Estimates, from a fitted model

# ML-estimated shear modulus μ [GPa]; ML-estimated bulk modulus [GPa]; ML-estimated Young modulus [GPa]
hexagonal RhSi₂ [P6₄22] 50, 185, 138
Cu4Ta5RhO18 78, 187, 207
Pt₀.₀₂Au₀.₉₈ 28, 177, 76
RbNaMoO4 16, 31.3, 39.9
La₃Rh₂Si₇ 57, 109, 148
Fe₂Te 24, 62, 66
CoGeF₆ 32, 27.8, 69
Sb₂W₃ 70, 163, 182